Surrogate-model predictions

ML-predicted r²SCAN+rVV10 predicts that Fm-3m NbC(100) on Pbcn Mo2C(111) has a work per unit area to separate the interface into two free surfaces of 2.97 J m⁻².

ML-predicted r²SCAN+rVV10 gives antifluorite-type Li2O (111) with a La (001) overlayer (remark: this method failed a lab check: a work of adhesion's change between two substrates) a reversible work per unit area to separate the interface into two free surfaces of 0.45 J m⁻².